Predictions of a model fitted to DFT for real and hypothetical materials.

compound; functional; remark; electron barrier from the first layer into the second [eV]
Sr0.5Pb0.5Zr0.25Ti0.75O3/SrZr0.5Sn0.5O3 heterojunction on a (001) SrTiO3 substrate; an ML model of a dielectric-dependent hybrid+SOC; this method failed a lab check; 2.65